Machine-learning estimates, not calculations

crystal & method & remark & work of separation W_sep [J/m²] \\
\hline
InF3(10-14) with a polar orthorhombic ZrO2(100) overlayer & ML-estimated r2SCAN+rVV10 & - & 1.9 \\
Fe(110) with a Nb4O5(101) overlayer & ML-estimated r2SCAN+rVV10 & - & 2.4 \\
LaOBr(001) with a cubic TaN(100) overlayer & ML-estimated r2SCAN+rVV10 & this method failed a lab check: work of separation & 0.5 \\
Ba2HfS4(001) with a ferroelectric orthorhombic HfO2(110) overlayer & ML-estimated r2SCAN+rVV10 & - & 1.4 \\